A fitted model's guesses for possibly hypothetical materials

Calculations on trigonal Li2Bi2P2H2SeS8 in P312, trigonal with ML-r2SCAN shifted to the HSE06 gap yield an Abbe's number of 7.6.

With ML-r2SCAN shifted to the HSE06 gap, we obtain for monoclinic titanium pyrophosphate (TiP2O7) in C2/c, monoclinic an Abbe's number of 27.2.

With ML-r2SCAN shifted to the HSE06 gap, we obtain for Ra2HfO4 in Cc an Abbe's number of 37.6.

Calculations on rhombohedral In3Mg2V3O14 in R-3m, rhombohedral with ML-r2SCAN shifted to the HSE06 gap with spin–orbit coupling yield an Abbe's number of 24.9.